Surrogate-model predictions

When Li (100)/HfH2 (101) is calculated with ML-estimated r2SCAN+rVV10, the work of separation is 1.28 J/m². When Pm-3m NiAl(110) on Fm-3m Al(110) is calculated with ML-estimated r2SCAN+rVV10, the work of separation is 2.92 J/m². When Gd2BiO2 (103)/AuZn (110) is calculated with ML-estimated r2SCAN+rVV10, the work of separation is 1.17 J/m². When F-43m InSb(110) on Pm-3m KHgF3(110) is calculated with ML-estimated r2SCAN+rVV10, the work of separation is 1.24 J/m². We ran ML-estimated r2SCAN+rVV10 on VTc (110)/ThP (100) and found that its work of separation is 2.99 J/m². We ran ML-estimated r2SCAN+rVV10 on Ti9Se2 (100)/LaNi2 (100) and found that its work of separation is 3.36 J/m². We ran ML-estimated r2SCAN+rVV10 on CuAu (101)/BeTe (110) (remark: this method failed a lab check: work of separation) and found that its work of separation is 0.87 J/m². We ran ML-estimated r2SCAN+rVV10 on MgB7 (011)/CsAu (110) and found that its work of separation is 1.22 J/m². When Au (111)/Mg-ended cubic perovskite-type KMgF3 (001) is calculated with ML-estimated r2SCAN+rVV10 (remark: this method failed a lab check: a work of adhesion's change between two substrates), the work of separation is 0.47 J/m². When Fm-3m Th(100) on Fm-3m MgO(100) is calculated with ML-estimated r2SCAN+rVV10 (remark: this method failed a lab check: work of separation), the work of separation is 0.7 J/m². When Fm-3m Fe3Al(100) on P63mc KSnAs(10-10) is calculated with ML-estimated r2SCAN+rVV10 (remark: this method failed a lab check: work of separation), the work of separation is 1.96 J/m². When Pt (111)/KLaS2 (10-11) is calculated with ML-estimated r2SCAN+rVV10 (remark: this method failed a lab check: work of separation), the work of separation is 1.29 J/m². We ran ML-estimated r2SCAN+rVV10 on MnAl (001)/BaNbO3 (100) and found that its work of separation is 3.05 J/m². When LaCu2 (10-10)/Cr3C2 (100) is calculated with ML-estimated r2SCAN+rVV10, the work of separation is 3.21 J/m². When Cu3Au (100)/rhombohedral LaAlO3 (10-14) is calculated with ML-estimated r2SCAN+rVV10 (remark: this method failed a lab check: work of separation), the work of separation is 1.22 J/m². We ran ML-estimated r2SCAN+rVV10 on Ag (110)/ZrSiSe (001) and found that its work of separation is 0.84 J/m².